Estimates for ideal, clean interfaces

Cmcm CaAg(111)/P4/mmm PdHg(101) interface by ML-estimated r²SCAN+rVV10 -> work of separation per unit area 1.85 J m-2
Fddd scandium(III) sulfide (001)/F-43m aluminum antimonide (110) interface by ML-estimated r²SCAN+rVV10 -> work of separation per unit area 0.59 J m-2
Pm-3n V₃Ge(110)/Fm-3m nickel disilicide (111) interface by ML-estimated r²SCAN+rVV10 -> work of separation per unit area 4.48 J m-2
Cmcm NbB(010) on F-43m CdTe(100) by ML-estimated r²SCAN+rVV10 (remark: this method failed a lab check: work of separation) -> work of separation per unit area 2.16 J m-2
I4/mmm ZrH2(101) on P2/c GdTaO4(001) by ML-estimated r²SCAN+rVV10 (remark: this method failed a lab check: work of separation) -> work of separation per unit area 1.35 J m-2
Pm-3m rubidium auride oxide (110)/P2₁/c neodymium disulfide (100) interface by ML-estimated r²SCAN+rVV10 -> work of separation per unit area 0.51 J m-2
C2/m Pt₃Si(110)/R-3m bismuth selenide (0001) interface by ML-estimated r²SCAN+rVV10 (remark: this method failed a lab check: work of separation) -> work of separation per unit area 0.88 J m-2
Fd-3m YIr₂(110)/Pm-3m VIr₃(100) interface by ML-estimated r²SCAN+rVV10 -> work of separation per unit area 5.11 J m-2
copper(001) on TiO2-terminated strontium titanate (001) (cubic perovskite type) by ML-estimated r²SCAN+rVV10 (remark: this method failed a lab check: a work of adhesion's change between two substrates) -> interface separation energy 1.23 J m-2
Pm-3m SrTl(110)/I4/mmm diplatinum silicide (101) interface by ML-estimated r²SCAN+rVV10 -> work of separation per unit area 2.37 J m-2
Fm-3m nickel disilicide (110)/Fm-3m dysprosium dihydride (110) interface by ML-estimated r²SCAN+rVV10 -> work of separation per unit area 2.01 J m-2
Pm-3m TaIr₃(100)/R-3m sodium lutetium sulfide (10-14) interface by ML-estimated r²SCAN+rVV10 (remark: this method failed a lab check: work of separation) -> work of separation per unit area 2.11 J m-2
Nb(110) on Ta2Si(101) (CuAl2 structure) by ML-estimated r²SCAN+rVV10 (remark: this method has passed no lab check, and failed one on pairs that react) -> interface separation energy 4.43 J m-2
P63/mmc Zr(10-10) on Cmc21 Ag2GeS3(100) by ML-estimated r²SCAN+rVV10 (remark: this method failed a lab check: work of separation) -> work of separation per unit area 2.84 J m-2
calcium(001) on magnesium tungstate (010) (wolframite type) by ML-estimated r²SCAN+rVV10 (remark: this method failed a lab check: a work of adhesion's change between two substrates) -> interface separation energy 1.41 J m-2
P213 CoSi(111) on P6/mmm ScB2(0001) by ML-estimated r²SCAN+rVV10 -> work of separation per unit area 4.7 J m-2
R-3m RbLaO2(10-14) on R-3m NaTmS2(10-14) by ML-estimated r²SCAN+rVV10 -> work of separation per unit area 1.21 J m-2
Pm-3m ruthenium aluminide (111)/Fm-3m thorium mononitride (111) interface by ML-estimated r²SCAN+rVV10 -> work of separation per unit area 4.82 J m-2
I4/mmm indium(101)/P-42₁m barium triselenide (100) interface by ML-estimated r²SCAN+rVV10 (remark: this method failed a lab check: work of separation) -> work of separation per unit area 1.18 J m-2
P6₂22 chromium disilicide (10-10)/Fm-3m calcium sulfide (100) interface by ML-estimated r²SCAN+rVV10 -> work of separation per unit area 1.03 J m-2
P-6m2 tantalum nitride (10-11)/Im-3m tungsten(111) interface by ML-estimated r²SCAN+rVV10 -> work of separation per unit area 5.34 J m-2
P-421c Pd4S(100) on Pm-3m Pd3Sn(110) by ML-estimated r²SCAN+rVV10 -> work of separation per unit area 2.99 J m-2
Fm-3m CoSi2(111) on P3121 IrGe4(10-11) by ML-estimated r²SCAN+rVV10 -> work of separation per unit area 2.24 J m-2
Pm-3m CoGa(110)/P4₂/mnm molybdenum dioxide (101) interface by ML-estimated r²SCAN+rVV10 -> work of separation per unit area 1.81 J m-2
Pm-3m YZn(100) on I4/mmm Ba4As2O(110) by ML-estimated r²SCAN+rVV10 (remark: this method failed a lab check: work of separation) -> work of separation per unit area 1.1 J m-2
Ibam Ba₂ZnAs₂(010)/Fm-3m cadmium oxide (100) interface by ML-estimated r²SCAN+rVV10 -> work of separation per unit area 0.81 J m-2
Fm-3m silver(100)/Fm-3m LaMg₃(111) interface by ML-estimated r²SCAN+rVV10 -> work of separation per unit area 1.96 J m-2
Pm-3m ZrRh₃(110)/P2₁/m vanadium pentoxide (001) interface by ML-estimated r²SCAN+rVV10 (remark: this method failed a lab check: work of separation) -> work of separation per unit area 2.54 J m-2
P43212 Cu2S(100) on Fm-3m SrF2(110) by ML-estimated r²SCAN+rVV10 -> work of separation per unit area 0.37 J m-2
P6₃/mmc terbium(0001)/P6₃/mcm pentatitanium trisilicide (0001) interface by ML-estimated r²SCAN+rVV10 -> work of separation per unit area 2.92 J m-2
AgMg(110) on strontium hafnate (001) (orthorhombic perovskite type) by ML-estimated r²SCAN+rVV10 (remark: this method failed a lab check: a work of adhesion's change between two substrates) -> interface separation energy 1.29 J m-2
Fd-3m LuRh2(100) on P42/n Hf3Ge(100) by ML-estimated r²SCAN+rVV10 -> work of separation per unit area 4.72 J m-2